At the ML-r²SCAN+rVV10 level, Ba<sub>6</sub>RhS<sub>2</sub>I<sub>3</sub> [#12] shows a plasma frequency of 1.11 eV.